Surrogate-model predictions

1. In(110) (I4/mmm)/ZnTe(100) (F4̄3m) interface: ML-r2SCAN+rVV10 (remark: this method failed a lab check: work of separation) interface separation energy 0.65 J/m2